1. Tb4Sn5P3Se4S2 (No. 166): ML-r2SCAN+rVV10 spin-orbit-corrected formation energy per atom -1.2 eV/atom